ML-r²SCAN+rVV10 with HSE06 band edges predicts that TaN (11-20) (P-6m2) on tetragonal AlInP2 (001) [zincblende (100)] (remark: this method failed a lab check) has a Schottky barrier Φn of 1.01 eV.
ML-r2SCAN gives Sc3 Si8 Ti1 [Pmm2, No. 25] an estimated electronic band gap of 0.00 eV.
ML-r²SCAN+rVV10 predicts that Pb(111) on LiF(110) (rock salt structure) (remark: this method failed a lab check) has a work of separation of 0.32 J m-2.
ML-r²SCAN+rVV10 gives Hf3Ti2Co4GeP4 [P-42m] an enthalpy of formation of -0.99 eV atom⁻¹.
ML-HSE06 predicts that a Cd1 In1 Li1 P2(112) slab [P-4m2, No. 115] (from the bulk band edges) has a VBM depth below vacuum of 5.04 eV.
ML-r2SCAN predicts that copper(II) selenate (CuSeO4) [Cmcm, No. 63] (remark: without LO-TO splitting) has a top zone-centre optical mode of 916 cm⁻¹.
ML-r2SCAN predicts that a Se7 Si2 Sr6 Te5(012) slab [P1, No. 1] (from the bulk band edges) has a VBM depth below vacuum of 4.88 eV.
ML-HSE06 predicts that a vacant S site (Va_{S}) in K3 Mn1 Rh3 S8 [R-3m, No. 166] (remark: further charges may be stable) has an acceptor ionization energy (-/0) of 1.31 eV.